Task: estimate the ML-r²SCAN result for largely disordered Mo3Mn on amorphous ZrO2 with 4.5 O/nm² between them (remark: a learned potential made the glass; this method failed a lab check).
Answer: effective work function of the metal on the dielectric 4.22 eV

Q: What does ML-r²SCAN give for Mg3Pd on top of ZrO2 (remark: a learned potential made the glass; this method failed a lab check)?
A: The effective work function of the metal on the dielectric is 3.53 eV.

Task: estimate the ML-r²SCAN result for Zr on top of ZrO2 (remark: a learned potential made the glass; this method failed a lab check).
Answer: effective work function of the metal on the dielectric 3.69 eV

Task: estimate the ML-r²SCAN result for crystalline Ta3ScN4 on top of HfO2 (remark: a learned potential made the glass; this method failed a lab check).
Answer: effective work function of the metal on the dielectric 4.08 eV

Q: What does ML-r²SCAN give for HfMg on top of HfO2, with 2 O/nm² at the interface (remark: a learned potential made the glass; this method failed a lab check)?
A: The effective work function of the metal on the dielectric is 3.40 eV.

Q: What does ML-r²SCAN give for BaBi on top of ZrO2 (remark: a learned potential made the glass; this method failed a lab check)?
A: The effective work function of the metal on the dielectric is 3.59 eV.

Task: estimate the ML-r²SCAN result for crystalline Ru3Tc on amorphous HfO2 with 4.5 O/nm² between them (remark: a learned potential made the glass; this method failed a lab check).
Answer: effective work function of the metal on the dielectric 4.81 eV

Q: What does ML-r²SCAN give for Sr3In on amorphous ZrO2 (remark: a learned potential made the glass; this method failed a lab check)?
A: The effective work function of the metal on the dielectric is 3.52 eV.